cubic HoTl(110)/monoclinic TiS₃(001) contact
functional: ML-r²SCAN+rVV10 with HSE06 band edges
remark: this method failed a lab check; 4f levels left out
electron barrier: 0.06 eV

orthorhombic Ru₂Si(100)/B3 AlSb(111)B contact
functional: ML-r²SCAN+rVV10 with HSE06 band edges
remark: this method failed a lab check
electron barrier: 1.05 eV

P63/mcm Ti5Si3(10-10) on P4/nmm LiOH(001)
functional: ML-r²SCAN+rVV10 with HSE06 band edges
remark: this method failed a lab check
electron barrier: 0.64 eV

fcc Cu(111)/hexagonal BeO(101̄0) contact
functional: ML-r²SCAN+rVV10 with HSE06 band edges
remark: this method failed a lab check
electron barrier: 5.12 eV

orthorhombic V₂B₃(010)/cubic Cs₂TeCl₆(111) contact
functional: ML-r²SCAN+rVV10 with HSE06 band edges
remark: this method failed a lab check
electron barrier: 0.58 eV

hexagonal Zn(0001)/PbFCl-type LaSF(001) contact
functional: ML-r²SCAN+rVV10 with HSE06 band edges
remark: this method failed a lab check
electron barrier: -0.19 eV

cubic ZrRu(100)/tetragonal Bi₂O₂Se(112) contact
functional: ML-r²SCAN+rVV10 with HSE06 band edges
remark: this method failed a lab check
electron barrier: -0.58 eV

orthorhombic Pd₃S(001)/cubic AlAs(110) contact
functional: ML-r²SCAN+rVV10 with HSE06 band edges
remark: this method failed a lab check
electron barrier: 1.04 eV